Machine-learning estimates, not calculations

At the estimated r2SCAN+rVV10 level, the Sm(0001)/ZrN(100) interface shows a work of interfacial separation of 2.26 J/m².
According to estimated r2SCAN+rVV10, the Mo₂C(101)/RbErO₂(0001) interface (remark: this method failed a lab check: work of separation) has a work of interfacial separation of 0.53 J/m².
According to estimated r2SCAN+rVV10, P-4m2 AlInP2(100) [zincblende (110)] on Fd-3m CoAl2O4(110) has a work of interfacial separation of 1.82 J/m².
According to estimated r2SCAN+rVV10, the Pd(111)/NiS(101̄1) interface has a work of interfacial separation of 2.53 J/m².
According to estimated r2SCAN+rVV10, the β-W(110)/Cr(110) interface has a work of interfacial separation of 4.37 J/m².
According to estimated r2SCAN+rVV10, the NiSi₂(110)/VIr₃(111) interface has a work of interfacial separation of 4.19 J/m².
At the estimated r2SCAN+rVV10 level, the α-W(110)/Cd(0001) interface shows a work of interfacial separation of 2.71 J/m².
At the estimated r2SCAN+rVV10 level, the Al(110)/Cu₂HgSiTe₄(110) interface (remark: this method failed a lab check: work of separation) shows a work of interfacial separation of 0.97 J/m².
At the estimated r2SCAN+rVV10 level, the SrPd₅(101̄0)/HgPo(100) interface shows a work of interfacial separation of 2.42 J/m².
At the estimated r2SCAN+rVV10 level, the MoSi₂(110)/PtO₂(010) interface (remark: this method failed a lab check: work of separation) shows a work of interfacial separation of 3.33 J/m².
According to estimated r2SCAN+rVV10, the TiAl(101)/Ca(100) interface has a work of interfacial separation of 1.76 J/m².
At the estimated r2SCAN+rVV10 level, the Pt₂Si₃(0001)/B₆P(0001) interface (remark: this method failed a lab check: work of separation) shows a work of interfacial separation of 3.18 J/m².
According to estimated r2SCAN+rVV10, the ScGe(111)/MgF₂(110) interface (remark: this method failed a lab check: work of separation) has a work of interfacial separation of 0.59 J/m².
According to estimated r2SCAN+rVV10, the Ti₃AlN(100)/Te₂SO₇(010) interface (remark: this method failed a lab check: work of separation) has a work of interfacial separation of 0.95 J/m².
According to estimated r2SCAN+rVV10, the Ta(111)/Rh₂P(110) interface has a work of interfacial separation of 4.73 J/m².
According to estimated r2SCAN+rVV10, P63/mmc Pt2Si3(0001) on Fm-3m Ni(110) has a work of interfacial separation of 4.43 J/m².
At the estimated r2SCAN+rVV10 level, I4/mcm Nb5Si3(100) on I-42m NiSi3P4(100) (remark: this method failed a lab check: work of separation) shows a work of interfacial separation of 3.79 J/m².
At the estimated r2SCAN+rVV10 level, P63/mmc Ti2AlN(10-10) on P3121 BaZnO2(10-10) (remark: this method failed a lab check: work of separation) shows a work of interfacial separation of 2.08 J/m².
At the estimated r2SCAN+rVV10 level, the TmN(100)/CaMg₂Bi₂(0001) interface shows a work of interfacial separation of 0.97 J/m².
According to estimated r2SCAN+rVV10, the PdHg(101)/NbC(100) interface has a work of interfacial separation of 1.86 J/m².
At the estimated r2SCAN+rVV10 level, the ZrB₁₂(110)/cubic LaAlO₃(110) interface (remark: this method failed a lab check: work of separation) shows a work of interfacial separation of 2.22 J/m².
At the estimated r2SCAN+rVV10 level, the LaH₂(111)/Zr₅Al₃C(0001) interface shows a work of interfacial separation of 1.86 J/m².
At the estimated r2SCAN+rVV10 level, the HfSi₂(021)/PdCoO₂(011̄5) interface shows a work of interfacial separation of 3.44 J/m².
According to estimated r2SCAN+rVV10, the W₅Si₃(101)/TiGa₃(101) interface has a work of interfacial separation of 4.16 J/m².